| compound | symmetry | case | functional | result |
|---|---|---|---|---|
| Bi2NiPt | Amm2 | (001) surface | ML-r²SCAN | adsorption energy E$_{ads}$ of C at the r2SCAN level 3.74 eV |
| Si3Te12PtAu6 | P-42m | (101) surface | ML-r²SCAN | CO adsorption energy (r2SCAN) -0.89 eV |
| Sr$_{10}$Ca$_5$Sb$_{12}$(10$\bar{1}$0) slab | P6$_3$/mcm | - | an ML model of the study of adsorption in HSE06 (starting from r2SCAN+rVV10's structures) | ΔE_S* (HSE06) -1.43 eV |
| Hf$_2$Ti$_6$Fe$_3$Ir(0 0 1) slab | Pmm2 | - | an ML model of the study of adsorption in HSE06 (starting from r2SCAN's structures) | HSE06 adsorption energy of CO -3.33 eV |
| Ag$_6$Zn$_2$Ga$_3$(01$\bar{1}$8) slab | R$\bar{3}$m | - | ML-RPBE | RPBE-calculated adsorption energy E$_{ads}$ for OH 0.07 eV |
| ordered GaAs$_{0.875}$Sb$_{0.125}$(1 1 0) slab | F$\bar{4}$3m | - | an ML model of the study of adsorption in HSE06+D4 (starting from r2SCAN's structures) | E$_{ads}$ of CO (HSE06+D4) -0.47 eV |
| Cu$_2$NiPd$_3$(1 0 4) slab | P4/mmm | - | an ML model of the study of adsorption in HSE06 (starting from r2SCAN+rVV10's structures) | ΔE_O* (HSE06) 0.81 eV |
| Rh$_2$InSn$_2$Sb(1 1 1) slab | Fmm2 | - | an ML model of the study of adsorption in HSE06+D4 (starting from r2SCAN's structures) | HSE06-D4 E$_{ad}$ of F -0.54 eV |
| CO$_2$(10$\bar{1}$4) slab | R$\bar{3}$m | - | ML-BEEF-vdW, on RPBE's structures | BEEF-vdW hydrogen adsorption energy E$_{ads}$ 1.55 eV |
| YCuAs$_2$(1 0 4) slab | P4/nmm | - | an ML model of the study of adsorption in HSE06 (starting from r2SCAN's structures) | HSE06 adsorption energy of COOH -1.32 eV |
| (0001)-oriented Hf₁₂Al₇ZnTc₄ surface | P6̄m2, no. 187 | - | ML-RPBE | DFT-RPBE adsorption energy E$_{ads}$ of C 1.18 eV |
| Co$_2$Ga$_2$Ge(11$\bar{2}$0) slab | P3m1 | - | an ML model of the study of adsorption in HSE06 (starting from r2SCAN's structures) | ΔE_H* (HSE06) -0.42 eV |
| TiNb4Mo3 | Im-3m | (110) surface | ML-RPBE | DFT-RPBE adsorption energy E$_{ads}$ of O -2.22 eV |
| ordered FeMg$_{0.6}$Zn$_{0.4}$(1 1 0) slab | P4/mbm | - | ML-RPBE | DFT-RPBE adsorption energy E$_{ads}$ of C 1.77 eV |
| YIr$_6$B$_5$(2 0 $\bar{1}$) slab | C2/m | - | ML-r²SCAN | OH adsorption energy (r2SCAN) -1.33 eV |
| HfTiAg(0 0 1) slab | P4/nmm | - | an ML model of the study of adsorption in HSE06+D4 (starting from r2SCAN's structures) | HSE06-D4 E$_{ad}$ of H -0.51 eV |